# ML estimates for possibly hypothetical materials

We ran an ML model of a dielectric-dependent hybrid + SOC on the BaₓPb₁₋ₓSnO₃ (x = 0.5)–PbSnO₃ heterointerface grown on NdScO₃(001) (remark: this method failed a lab check) and found that its valence band offset E_v(Ba₀.₅Pb₀.₅SnO₃) − E_v(PbSnO₃) is -0.5 eV. When the KNbO₃–LaAlₓSc₁₋ₓO₃ (x = 0.5) heterointerface grown on LaScO₃(001) is calculated with an ML model of a dielectric-dependent hybrid + SOC (remark: this method failed a lab check), the valence band offset E_v(KNbO₃) − E_v(LaAl₀.₅Sc₀.₅O₃) is 0.3 eV.